ML estimates (not calculations):

Calculations on a Zr2As2H(001) slab (#115) with ML-r²SCAN+rVV10 yield a vacuum work function of 4.66 eV.
Calculations on rhombohedral KLaO2(10-14) covered by tetragonal TaP(001) with ML-r²SCAN+rVV10 (remark: this method failed a lab check) yield a work of separation of 1.55 J m-2.
With ML-r²SCAN+rVV10, we obtain for La(111) on BaO-ended BaTiO3(001) (cubic perovskite structure) (remark: this method failed a lab check) a work of separation of 1.12 J m-2.
Calculations on La4Mg4Ag4Te3S9 (#11) with ML-r²SCAN+rVV10 yield a m_h* of 0.65 mₑ.
Calculations on non-crystalline Hf0.8P0.11Sr0.09O0.786N0.786 with ML-r²SCAN+rVV10 (remark: a learned potential made the glass) yield a Young modulus of 141 GPa.
With ML-r²SCAN, we obtain for a K8Co3CuO10(001) slab (#25) (from the bulk band edges) an ionization potential (IP) of 3.13 eV.
Calculations on K3LiMgP14 (#1) with ML-r²SCANh yield an optical permittivity ε_opt of 4.73.
Calculations on cubic TiN(100) on top of tetragonal SnO2(100) with ML-r²SCAN+rVV10 with HSE06 band edges (remark: this method failed a lab check) yield an n-type Schottky barrier of -0.51 eV.
With ML-r²SCAN+U, we obtain for ZnVO(PO4) (#15) (remark: without LO-TO splitting) a top zone-centre optical mode of 1075 1/cm.
With ML-r²SCAN+rVV10, we obtain for bilayer As2Te2S (remark: this method failed a lab check) a work of separation of 0.326 J m-2.
With ML-HSE06+SOC, we obtain for the Zn0.75Cd0.25S0.75Te0.25/GaAs heterojunction on GaAs(110) (remark: this method failed a lab check) a barrier height for electrons going from the first layer to the second layer of 0.08 eV.
With ML-r²SCAN+rVV10, we obtain for B2 NdCd an E_form of -0.38 eV/atom.
With ML-r²SCAN+rVV10 with HSE06 band edges, we obtain for a Ru(10-11) contact to ML ZrS3 (remark: this method failed a lab check) an n-type Schottky barrier of 0.12 eV.
With ML-HSE06, we obtain for a K atom occupying a Ba lattice site (K(Ba)) in Ba2CaBi2 (#36) (remark: further charges may be stable) a (0/−) level relative to the valence band maximum of 0.04 eV.
With ML-r²SCAN+rVV10, we obtain for double-layer MnPTe3 (remark: this method failed a lab check) a work of separation of 0.286 J m-2.
With ML-r²SCAN, we obtain for the neutral Gd vacancy (V(Gd)) in Gd2RuNb6 (#15) (at the Gd-rich extreme) a defect formation energy of 3.23 eV.